A fitted model's guesses for possibly hypothetical materials (not simulated directly).

According to ML-r2SCAN+rVV10, a neutral Pt vacancy in Ag2Pt3S4 (space group P21/c) (Pt-rich) has an energy of formation of 1.63 eV.

At the ML-r²SCAN level, a neutral vacancy on the Al sublattice in WAlB (space group I41/amd) (under aluminum-rich conditions) shows an energy of formation of 0.58 eV.

According to ML-r²SCAN, a neutral vacancy on the Si sublattice in SmMn2Si2 (space group I4/mmm) (under silicon-rich conditions) has an energy of formation of 2.85 eV.

According to ML-r2SCAN+rVV10, a neutral vacancy on the Y sublattice in SrYAlSe4 (space group P21/m) (under yttrium-rich conditions) has an energy of formation of 7.74 eV.